Machine-learning estimates, not calculations

Fd-3m Ti2C(100) on top of Fm-3m CaTe(100); surrogate r²SCAN+rVV10 (remark: this method failed a lab check: work of separation); work of separation: 0.99 J/m²
Pnma TiSi(110) on top of C2/c BiVO4(010); surrogate r²SCAN+rVV10 (remark: this method failed a lab check: work of separation); work of separation: 1.5 J/m²